Bi4 In2 O9 (C2/m, #12) | ML-DD-r²SCANH with spin-orbit coupling | predicted band-gap energy 3.42 eV
Mg1 O8 S2 Zn1 (P2_1/c, #14) | ML-HSE06 hybrid DFT | predicted band-gap energy 6.89 eV
K3ErCl6 (P21/c) | ML-HSE06 hybrid DFT (remark: 4f levels left out) | predicted band-gap energy 6.93 eV
Ca2 O12 Sr1 V6 (I4cm, #108) | ML-HSE06 hybrid DFT | predicted band-gap energy 1.89 eV
C19H14F3P3 (P-1, #2) | ML-HSE06 hybrid DFT | predicted band-gap energy 4.27 eV
O5 S1 Zr1 (C2/c, #15) | ML-DD-r²SCANH with spin-orbit coupling | predicted band-gap energy 7.56 eV
Ir4 Sc1 Sn1 Zn2 (P4/mmm, #123) | ML-HSE06 hybrid DFT | predicted band-gap energy 0.00 eV
C4H8N3O3P (P2_1, #4) | ML-HSE06 hybrid DFT | predicted band-gap energy 5.15 eV
As2 I2 Mg1 (I-42m, #121) | ML-HSE06 hybrid DFT | predicted band-gap energy 1.87 eV
La2 N5 P1 Th1 (I4/mcm, #140) | ML-HSE06 hybrid DFT | predicted band-gap energy 2.10 eV
Ba4 Ca1 Cd2 O15 Zn8 (R-3, #148) | ML-HSE06 hybrid DFT | predicted band-gap energy 3.28 eV
Br6 Fr2 K1 Y1 (Fm-3m, #225) | ML-HSE06 hybrid DFT | predicted band-gap energy 5.57 eV
Rb1 Rh5 Te8 (C2/m, #12) | ML-HSE06 hybrid DFT | predicted band-gap energy 0.00 eV
Ga1 In3 Sb4 (P-43m, #215) | ML-HSE06 with spin-orbit coupling | predicted band-gap energy 0.16 eV
RbNa2CeCl6 (R3) | ML-HSE06 hybrid DFT | predicted band-gap energy 4.69 eV
ZnGaCrO4 (Imma) | ML-HSE06 hybrid DFT | predicted band-gap energy 4.39 eV
CsMnNi2Cl8 (C2/m) | ML-HSE06 hybrid DFT | predicted band-gap energy 1.39 eV
sodium cerate (C2/m, #12) | ML-HSE06 hybrid DFT | predicted band-gap energy 4.38 eV
Ca1 Fe8 In4 O24 V2 (P-3m1, #164) | ML-HSE06 hybrid DFT | predicted band-gap energy 2.99 eV
H1 Ni1 Sb1 (C2/m, #12) | ML-HSE06 hybrid DFT | predicted band-gap energy 0.00 eV
Co2 K2 O3 (C2/m, #12) | ML-DD-r²SCANH with spin-orbit coupling | predicted band-gap energy 3.61 eV
LaGaWO6 (P63/m) | ML-HSE06 hybrid DFT | predicted band-gap energy 4.53 eV
Ga2 Ge1 Ra1 S6 (P1, #1) | ML-HSE06 hybrid DFT | predicted band-gap energy 3.73 eV
HgCd3Se4 (P-4m2) | ML-HSE06 hybrid DFT | predicted band-gap energy 1.04 eV
Hg1 S2 Ta1 (R-3m, #166) | ML-HSE06 hybrid DFT | predicted band-gap energy 0.00 eV
C22H40N6NiO2 (P-1, #2) | ML-HSE06 hybrid DFT | predicted band-gap energy 3.98 eV
As4 Ga2 Si1 Zn1 (I-4, #82) | ML-HSE06 hybrid DFT | predicted band-gap energy 1.66 eV
Ca6 Co1 S7 (R-3, #148) | ML-HSE06 hybrid DFT | predicted band-gap energy 2.94 eV
CoMn2SiO4 (Cm) | ML-HSE06 hybrid DFT | predicted band-gap energy 1.08 eV
Cu2 Na3 Se23 Zr12 (R3, #146) | ML-HSE06 hybrid DFT | predicted band-gap energy 0.00 eV
As1 Ca1 O6 Sb1 (P-31c, #163) | ML-DD-r²SCANH with spin-orbit coupling | predicted band-gap energy 6.79 eV
Cl6 Ir1 Tl1 (R-3m, #166) | ML-HSE06 hybrid DFT | predicted band-gap energy 1.50 eV